compound  space group  case  functional  remark  donor level (+1/0) above E<sub>v</sub> [eV]
gallium telluride  P6<sub>3</sub>/mmc  antimony at the tellurium position  ML-r2SCAN+rVV10 with HSE06 band edges  further charges may be stable  0.0